Compound & Symmetry & Method & Hole mass [m₀] \\
\hline
GdPaSn$_{2}$V$_{8}$O$_{28}$ & P$\bar{1}$, triclinic & ML-r2SCAN meta-GGA & 12.2 \\
CoMn2(CrO4)3 & P-1 & ML-r2SCAN+U & 4.1 \\